Q: What does ML-RPBE give for the tetragonal Ir2BeAl(211) surface [P4/mmm, no. 123]?
A: The RPBE E_ad(CO) is -2.06 eV.

Q: What does ML-RPBE give for the (101) surface of CaMoTeO6 [P21212]?
A: The RPBE ΔE_ads(*H) is 0.15 eV.